Rough figures, taken from calculations and perturbed at random.

In approximate HSE06 with spin–orbit coupling, the shift of the electron barrier associated with a-Mo0.33Si0.67/Si interface model 2 with Sb_Si in plane 5 (site 1, 4 Si in the first shell) is -1.17 eV.
Property: segregation energy from the bulk; system: a-Ti0.33Si0.67/Si interface model 4 with In_Si in plane 2 (site 3, 4 Si in the first shell); approximate HSE06 (Ansatz, unrelaxed) value: about -0.70 eV.
Method: approximate r2SCAN (VASP, unrelaxed); property: shift of the electron barrier; structure: substitutional P on Si site 1 (2 Pt and 2 Si neighbors) in layer 1 of the a-Pt0.50Si0.50/Si interface (sample 3); value: about -0.11 eV.
For a ZnTe0.6875Se0.3125/Hg0.375Zn0.25Cd0.375S0.75Te0.25 heterostructure, pseudomorphic on ZnSe0.3125Te0.6875(001), we find the approximate HSE06 with spin–orbit coupling hole barrier from the first layer into the second to be about 0.55 eV.
Result for chlorine at an interstitial site next to tellurium at a substitutional site (Cl_{i}–Te_{Si}) in diamond cubic Si, approximate DFT-HSE06 level, binding energy (positive if they attract) (between neutral defects): 1.14 eV.
Approximate DFT-r2SCAN predicts the upper bound on the migration barrier (in all three dimensions) for diffusion of interstitial sulfur in α-quartz SiO2 (-2 charge state) to be about 0.8 eV.
The migration barrier (along [0 1 0]) that approximate DFT-r2SCAN assigns to diffusion of aluminum-site tin via aluminum vacancies in θ-Al2O3 (-2 charge state) (remark: The r2SCAN search in the smaller supercell gave a path whose top lies 0.3 eV above this path's highest saddle in that same cell) is 2.6 eV.
System: the oxygen self-interstitial next to a titanium atom occupying a gallium lattice site (O_{i}–Ti_{Ga}) in monoclinic Ga2O3; functional: approximate DFT-r2SCAN; metastable transition level above valence band (0/-1): 1.61 eV.
